# Learned estimates of DFT results for possibly hypothetical materials (not simulated directly)

ML-DFT-r2SCAN gives Y3Nb5Cu6MoRh9 (#191) a stiffness coefficient c11 of 288 GPa.

ML-DFT-r2SCAN gives Tl2Ag3As5Se10 (#43) a stiffness coefficient c13 of 16 GPa.

ML-r2SCAN+rVV10 shifted to the HSE06 gap predicts that P11H10Br2O2 (#2) has a refractive index extrapolated to infinite wavelength of 2.04.

ML-DFT-r2SCAN predicts that Ti5CuSn3 (P63/mcm) has an imaginary part of the interband dielectric function at 1.25 eV of 24.8.

ML-r2SCAN+rVV10 gives SrKScTe3 (#62) a hole effective mass along the c axis of 1.62 m₀.

ML-r2SCAN+rVV10 predicts that NH4H2AsO3 (#14) has a universal anisotropy index A^U of 1.42.

ML-r2SCAN+rVV10 and r2SCAN predicts that Sc3SiAs3PbSe6S4 (#119) has a maximum e_31,f of a clamped film of 0.37 C/m2.

ML-r2SCAN+rVV10 predicts that UCoCr2Te6 (#74) has an abs(P(E_F)) of 77.7 %.

ML-DFT-r2SCAN gives the (100) face of C7H9N (#15) a height of occupied surface states above the valence-band maximum (VBM) of 0.205 eV.

ML-DFT-r2SCAN gives Sr4NiSc3 (Pmm2) an imaginary part of the interband dielectric function at 0.75 eV of 36.2.

ML-DFT-r2SCAN gives Dy2NiIr (#11) a F_vib including zero-point energy at 600 K of -217 meV atom⁻¹.

ML-DD-r2SCANH with spin-orbit coupling gives NaPbBiS3 (P21/m) a minimum direct energy gap less the fundamental gap with the dielectric-dependent hybrid DD-r²SCANH of 0.080 eV.

ML-DFT-r2SCAN predicts that MoCu2Ga (P4/mmm) has a density ρ of 9.2 g/cm3.

ML-DFT-r2SCAN predicts that Ca2TiO(AsO4)2 (#9) has a universal anisotropy index A^U of 0.78.

ML-r2SCAN+rVV10 predicts that BaSr3Ni (#36) has a slope of ln(magnetic moment) vs. ln(volume) of 0.20.

ML-r2SCAN+rVV10 predicts that Al4Sr5Au2 (#10) has a volume per atom of 29.8 Å³ per atom.

ML-DFT-r2SCAN predicts that Ca3Al2Ge3O12 garnet has an optical index n of 1.82.

ML-r2SCAN+rVV10 gives a P2_1/m MoTe2(001)/Pm-3m BaMoO3(100) junction a shortest distance across the interface of 3.03 angstrom.

ML-r2SCAN with HSE06 band edges gives GaP(001) covered by Pd5B2 (remark: this method failed a lab check) a φ_Bp of 0.96 eV.

ML-DFT-r2SCAN predicts that NiRh2Bi6 (#14) has a density of states at the Fermi level of 0.436 per eV per atom.

ML-DFT-r2SCAN gives Ga6Ni22Ge17 (#129) a dip reflectance of 43.1 %.

ML-r2SCAN+U gives BiFe2AlO6 (#146) a F_vib including zero-point energy at 200 K of 55.5 meV atom⁻¹.

ML-r2SCAN+rVV10 predicts that Pm-3m NiAl(110) on P4/mmm Ba2Nb5O9(001) has a work function of NiAl minus that of Ba2Nb5O9 of 1.94 eV.

ML-r2SCAN+U and HSE06 predicts that Ra3Fe2Si3O12 (#230) has a frequency of the strongest IR mode of 802 cm-1.

ML-r2SCAN+rVV10 shifted to the HSE06 gap predicts that S6H10N2O4 (#72) has an estimated E_onset − E_g of 0.130 eV.

ML-DFT-r2SCAN predicts that BaIrAl4 (#51) has a Fermi-surface rms average of v_F of 5.58 ×10⁵ m/s.

ML-DFT-r2SCAN gives amorphous P36B26Al29Ta9 (remark: a learned potential made the glass) a mean nearest-neighbour bond distance of 2.374 angstrom.

ML-DFT-r2SCAN predicts that V3Cr3W2 (Pmmm) has a volume-specific absorption cross-section σ_abs/V of a small sphere in H₂O (400–700 nm) of 8.39 μm²/μm³.

ML-r2SCAN+rVV10 gives Cr5TeSe5 (#123) a SOC-corrected formation energy of -0.64 eV atom⁻¹.

ML-DFT-r2SCAN gives La6Ag2Al (#71) a luminous transmittance of a 10 nm thick film of 27.3 %.

ML-r2SCAN shifted to the HSE06 gap gives silver hydrosulfide (#11) an ideal solar cell efficiency for a 0.5 μm thick absorber with direct absorption only of 9.3 %.

ML-DFT-r2SCAN predicts that Y3PtAgAuIn3 (#174) has an imaginary part of the interband dielectric function at 1.25 eV of 35.3.